Machine-learning estimates, not calculations

With surrogate r2SCAN, we obtain for N migration by the interstitial mechanism in SiC [P63mc] (4H, charge +2) a migration barrier of 2.13 eV.